ML estimates for known or invented materials (not simulated directly):

Q: What does an ML model of a learned potential give for a-SiMgTaON (19.2 at.% Si, 8.2 at.% Mg, 8.2 at.% Ta, 59.3 at.% O and 5.2 at.% N)?
A: The mass per unit volume is 3.87 g/cc.

Task: estimate the ML-r²SCAN+rVV10 with HSE06 band edges result for a Sn_Bi center in orthorhombic Bi2O5Se in #39 (at the defect's most favorable μ limit) (remark: further charges may be stable).
Answer: formation energy for EF in the middle of the band gap 1.49 eV